Estimates from a network trained on simulations (not calculations).

We ran ML-r2SCAN+rVV10 on the (110) surface of Dy2Ni2In (space group P4/mbm) and found that its surface energy is 1.61 J/m2. We ran ML-r2SCAN with HSE06 band edges on BaSi on β-Ga2O3(001) (remark: this method failed a lab check) and found that its electron barrier is -0.12 eV. We ran ML-r2SCAN+rVV10 with HSE06 band edges on orthorhombic FeSe2(010)/orthorhombic Na3AgO2(110) and found that its valence offset (film less substrate) is 0.10 eV. We ran ML-r2SCAN with HSE06's shift on amorphous Si77B17Al6 oxide (remark: a learned potential made the glass; this method failed a lab check) and found that its predicted Tauc gap is 7.89 eV. When hexagonal WS2(0001) contacted by tetragonal TiAl3(112) is calculated with ML-r2SCAN+rVV10 with HSE06 band edges (remark: this method failed a lab check), the electron barrier is 0.52 eV. We ran ML-r2SCAN on V7GaFe7P8 (space group C2, no. 5) and found that its mean linear thermal expansion at 300 K is 8.4 ppm/K. When AlF3(01−12) covered by Ir(001) is calculated with ML-r2SCAN+rVV10 with HSE06 band edges, the electron barrier is 2.75 eV. When HfPd3/AlP(001) is calculated with ML-r2SCAN, the interface energy is 1.15 J/m². When Ca65Al21Cu14 metallic glass (at.%) is calculated with ML-r2SCAN (remark: a learned potential made the glass; the modulus is about 15% above a fully relaxed glass's), the Young's modulus is 24.8 GPa. When a-HfO2–SiO2–ZrO2–Al2O3 (69.7 mol% HfO2, 21.5 mol% SiO2, 6.2 mol% ZrO2, 2.6 mol% Al2O3) is calculated with ML-r2SCAN with HSE06's shift (remark: a learned potential made the glass; this method failed a lab check), the predicted Tauc gap is 5.61 eV. When Dy on Na's site in KNa2AlSi6O15 (space group Imma) is calculated with ML-DD-RSH-CAM (remark: further charges may be stable; 4f levels left out), the transition level above valence band (+1/0) is 8.08 eV. We ran ML-r2SCAN on BaNi4Al2Si2 (space group P4/mmm) and found that its predicted band gap is 0.00 eV.